According to ML-HSE, the TiMnIrGe (100) surface (F-43m, #216) (from the bulk band edges) has an ionization potential of 3.71 eV. According to ML-HSE, the LiHCO3 (1-10) surface (P-1, #2) (from the bulk band edges) has an ionization potential of 8.04 eV.